Neural-network predictions (not first-principles results)

Calculations on cubic GaP (100) deposited on monoclinic AlGa3N4 (010) [wurtzite (11-20)] with ML-r2SCAN+rVV10 with HSE06 band edges yield a valence band offset (GaP relative to AlGa3N4) of 1.04 eV.
Calculations on La0.5Bi0.5Al0.75Sc0.25O3/AgTa0.5Nb0.5O3 on PbSnO3(001) with an ML model of a dielectric-dependent hybrid+SOC (remark: this method failed a lab check) yield a conduction band offset (AgTa0.5Nb0.5O3 relative to La0.5Bi0.5Al0.75Sc0.25O3) of -0.94 eV.
With ML-r2SCAN with HSE06's shift, we obtain for amorphous Si69Ni31 oxynitride with 31% N (remark: a learned potential made the glass; this method failed a lab check) an estimated Tauc gap energy ET of 4.22 eV.
Calculations on tetragonal SrWO4 (112) deposited on triclinic In4Sn3O12 (001) with ML-r2SCAN+rVV10 with HSE06 band edges yield a valence band offset (SrWO4 relative to In4Sn3O12) of -0.34 eV.